{"compound": "Tb3Se2", "space_group": "R-3m, No. 166", "system": "neutral selenium vacancy (VSe), Se-rich", "method": "ML-r2SCAN+rVV10", "E_form [eV]": 4.94}
{"compound": "Bi6SbCl8", "space_group": "R-3, No. 148", "system": "neutral chlorine vacancy (VCl), Cl-rich", "method": "ML-r2SCAN+rVV10", "E_form [eV]": 2.21}
{"compound": "Sn3TaC4", "space_group": "P-6m2, No. 187", "system": "neutral carbon vacancy (VC), C-rich", "method": "ML-DFT (r2SCAN)", "E_form [eV]": 0.84}
{"compound": "Zr3C2O2", "space_group": "R-3m, No. 166", "system": "neutral oxygen vacancy (VO), O-rich", "method": "ML-DFT (r2SCAN)", "E_form [eV]": 5.47}
{"compound": "BaP2F12", "space_group": "P-1, No. 2", "system": "neutral barium vacancy (VBa), Ba-rich", "method": "ML-r2SCAN+rVV10", "E_form [eV]": 15.84}
{"compound": "Rb3TaPo3Se", "space_group": "R3m, No. 160", "system": "neutral selenium vacancy (VSe), Se-rich", "method": "ML-r2SCAN+rVV10", "E_form [eV]": 4.09}
{"compound": "Li5GdMgSi2N6", "space_group": "I-4, No. 82", "system": "neutral nitrogen vacancy (VN), N-rich", "method": "ML-DFT (r2SCAN)", "E_form [eV]": 4.60}
{"compound": "LaZn2Bi2", "space_group": "Cmcm, No. 63", "system": "neutral lanthanum vacancy (VLa), La-rich", "method": "ML-DFT (r2SCAN)", "E_form [eV]": 3.55}
{"compound": "PbGaO(BO3)", "space_group": "Pnma", "system": "neutral O vacancy, O-rich", "method": "ML-DFT (r2SCAN)", "E_form [eV]": 4.97}
{"compound": "NiSi2O5", "space_group": "Pbcm, No. 57", "system": "neutral oxygen vacancy (VO), O-rich", "method": "ML-DFT (r2SCAN)", "E_form [eV]": 5.45}
{"compound": "Ba8Cu4Si16Pd3Au9", "space_group": "R3m, No. 160", "system": "neutral palladium vacancy (VPd), Pd-rich", "method": "ML-DFT (r2SCAN)", "E_form [eV]": 1.74}
{"compound": "Ti2Cu2In", "space_group": "P4_2/mnm, No. 136", "system": "neutral titanium vacancy (VTi), Ti-rich", "method": "ML-DFT (r2SCAN)", "E_form [eV]": 2.15}